ML estimates.

Crystal & Space group & Case & Functional & Remark & Result \\
\hline
LaSc$_{0.25}$Ga$_{0.75}$O$_{3}$/KNb$_{0.25}$Ta$_{0.75}$O$_{3}$ interface, strained to LaGaO$_{3}$ (001) & - & - & an ML model of a dielectric-dependent hybrid + spin-orbit coupling & this method failed a lab check & conduction band offset (KTa$_{0.75}$Nb$_{0.25}$O$_{3}$ relative to LaGa$_{0.75}$Sc$_{0.25}$O$_{3}$) -3.10 eV \\
CsLiZnGeP$_{4}$ & I$\bar{4}$ & point defect N$_{\mathrm{P}}$ & ML-HSE06 & further charges may be stable & acceptor ionization energy (0/-) 1.75 eV \\
amorphous SiO$_{2}$/HfO$_{2}$ with a mixed-oxide dipole layer (75% Sr, 25% Ce) & - & - & ML-r2SCAN & a learned potential made the glass; this method failed a lab check; the HfO2 is largely crystalline & change in threshold voltage -0.912 V \\
germanium (Ge) & P6$_{3}$/mmc & dilute Nb solute & ML-r2SCAN & - & enthalpy of dissolution of the solute from its elemental form 1.54 eV \\
LaSc$_{7}$Te$_{6}$N$_{4}$ & Ima2 & (031) surface, from the bulk band edges & ML-r²SCAN+rVV10 & - & ionization potential 4.61 eV \\
rock-salt LiH(100) on top of tetragonal InGaSb$_{2}$(100) [zincblende (110)] & - & - & ML-r²SCAN+rVV10 with HSE06 band edges & - & valence band offset (LiH relative to InGaSb$_{2}$) -1.66 eV \\
Na$_{3}$LiBe$_{2}$F$_{8}$ & C2/c & - & ML-r2SCAN & - & bulk modulus 45.4 GPa \\
K2PbTe4 & P21/m & - & ML-r2SCAN & - & high-frequency dielectric constant ε$_{∞}$ (r2SCAN) 9.9 \\
amorphous 33.3La$_{2}$O$_{3}$-53.3ZrO$_{2}$-13.3SiO$_{2}$ (mol%) & - & - & ML-r²SCAN with HSE06's shift & a learned potential made the glass; this method failed a lab check & predicted optical band gap (Tauc) 5.32 eV \\
Cs$_{2}$Cu$_{3}$ZnF$_{12}$ & Pm & - & ML-r2SCAN & - & formation enthalpy -2.22 eV per atom \\
Mg3Sc9Ta4B3N3 & P-3m1 & - & ML-r2SCAN & - & free-carrier plasma frequency 2.22 eV \\
Nb$_{4}$N$_{5}$ contact on Si(110), with interfacial Pt & - & - & ML-r2SCAN & - & interfacial energy 0.78 J m-2 \\
LaCo2B2C & I4/mmm & (112) surface & ML-r2SCAN & - & work function φ 3.43 eV \\
RbNd$_{2}$CuS$_{4}$ & Cmcm & - & ML-HSE06 & - & high-frequency dielectric constant ε$_{∞}$ 5.42 \\
Zn(O$_{2}$)F$_{2}$ & P2/c & - & ML-r²SCAN+rVV10 & - & valence-band hole effective mass 16.1 m_e \\
strontium selenate (SrSeO$_{4}$) & I4$_{1}$/a & - & ML-r²SCAN, quasi-harmonic to first order & - & mean linear thermal expansion coefficient at room temperature from r2SCAN 13.6 10⁻⁶/K \\
CaMgZn & Amm2 & - & ML-r2SCAN & - & shear modulus μ 22.4 GPa \\
Mg$_{3}$Al$_{6}$Si$_{2}$O$_{16}$ & Pca2$_{1}$ & point defect V$_{\mathrm{O}}$, defect formation energy minimized over growth conditions & ML-r²SCAN with HSE06 band edges & further charges may be stable & formation energy ΔE$_{f}$ with the Fermi level at the center of the bandgap 1.16 eV \\
CaAgF$_{3}$ & Pnma & (100) surface, from the bulk band edges & ML-r2SCAN & - & ionization potential 6.34 eV \\
MgBeGa$_{2}$Si$_{3}$O$_{11}$ & P6$_{3}$/mmc & point defect V$_{\mathrm{Mg}}$ & ML-HSE06 & further charges may be stable & acceptor ionization energy (0/-) 1.06 eV \\
Fm-3m CoSi2(111) on Cmc21 Sr2Nb2O7(010) & - & - & ML-r²SCAN+rVV10 with HSE06 band edges & this method failed a lab check & electron injection barrier -0.03 eV \\
1L InSe/NiSi$_{2}$(111) & - & - & ML-r²SCAN+rVV10 with HSE06 band edges & this method failed a lab check & electron injection barrier 0.48 eV \\
amorphous ZrO$_{2}$/crystalline PbC interface & - & - & ML-r2SCAN & a learned potential made the glass; this method failed a lab check & EWF 4.13 eV \\
R-3m RbYS2(10-14) on R-3m LiPb(01-12) & - & - & ML-r²SCAN+rVV10 & this method failed a lab check & ideal work of separation 0.64 J m-2 \\
Na$_{0.49}$Co$_{0.26}$Ni$_{0.25}$ glass & - & - & ML-r2SCAN & a learned potential made the glass & formation energy per atom (E$_{form}$) 0.16 eV per atom \\
Na$_{6}$Cr$_{2}$Ge$_{2}$N$_{7}$ & C2/m & - & ML-r2SCAN & - & predicted E$_{g}$ 0.00 eV \\
P$_{2}$SeS$_{6}$ & R3 & point defect Cl$_{\mathrm{S}}$ & ML-DD-RSH-CAM & further charges may be stable & acceptor ionization energy (0/-) 1.62 eV \\
Bi$_{0.07}$Ge$_{0.25}$Te$_{0.27}$Se$_{0.41}$ glass & - & - & ML-r²SCAN+rVV10 & a learned potential made the glass & mass density (ρ) 4.92 g/cm3 \\
cubic perovskite-structured KTaO$_{3}$(110) covered by Cr(110) & - & - & ML-r²SCAN+rVV10 with HSE06 band edges & - & electron injection barrier -0.35 eV \\
YSc$_{2}$Se & Cmcm & - & ML-rev-vdW-DF2 & - & formation enthalpy -0.93 eV per atom \\
Ti$_{0.65}$Si$_{0.35}$O$_{2}$ glass & - & - & ML-r²SCAN+rVV10 & a learned potential made the glass & modulus of elasticity 86 GPa \\
amorphous Hf59Al41 oxynitride with 76% N & - & - & ML-r²SCAN with HSE06's shift & a learned potential made the glass; this method failed a lab check & predicted optical band gap (Tauc) 3.22 eV \\